Output of a DFT surrogate (not calculations).

With ML-HSE06 hybrid DFT, we obtain for GaSbO₃ in R3c, rhombohedral an estimated band gap of 4.31 eV.
Calculations on Th₃PN₃ in R3̄, rhombohedral with ML-HSE06 hybrid DFT yield an estimated band gap of 1.30 eV.
With ML-HSE06 hybrid DFT, we obtain for K₂TiTe₂Se in P1̄, triclinic an estimated band gap of 1.59 eV.
Calculations on Tl₂TiO₅ in Pnma, orthorhombic with an ML model of an optimally tuned hybrid with spin-orbit coupling yield an estimated band gap of 1.93 eV.
With ML-DD-RSH-CAM with spin-orbit coupling, we obtain for GaScO₃ in R3̄, rhombohedral an estimated band gap of 7.44 eV.
With ML-DD-r2SCANH, we obtain for NaF in Fm3̄m, cubic an estimated band gap of 11.26 eV.
With ML-HSE06 hybrid DFT, we obtain for Li₂Gd₂TiSi₃O₁₂ in P1, triclinic an estimated band gap of 5.22 eV.
With ML-HSE06 hybrid DFT, we obtain for Gd₂MgO₂Se₂ in R3̄m, rhombohedral an estimated band gap of 3.34 eV.
Calculations on Sc₇InSe₂NO₂ in R3m, rhombohedral with ML-HSE06 hybrid DFT yield an estimated band gap of 0.00 eV.
Calculations on MgCu₂GeTe₄ in I4̄2m, tetragonal with ML-DD-r2SCANH with spin-orbit coupling yield an estimated band gap of 0.74 eV.
With ML-HSE06 hybrid DFT, we obtain for K₂PtU₃O₁₂ in R3̄m, rhombohedral an estimated band gap of 2.95 eV.
Calculations on Ti15Te3Ir10Se2 in P-62m with ML-HSE06 hybrid DFT yield an estimated band gap of 0.00 eV.
With ML-HSE06 hybrid DFT, we obtain for SrTi₂CuTe₂O₁₀ in P2₁2₁2₁, orthorhombic an estimated band gap of 3.45 eV.
Calculations on Sn4Te3Se in Pm with ML-G₀W₀@HSE06 with spin-orbit coupling yield an estimated band gap of 0.44 eV.
Calculations on LaInAs₂ in Cmcm, orthorhombic with ML-HSE06 hybrid DFT yield an estimated band gap of 0.00 eV.
Calculations on Bi₄Sb₂O₉ in Aem2, orthorhombic with ML-HSE06 hybrid DFT yield an estimated band gap of 2.50 eV.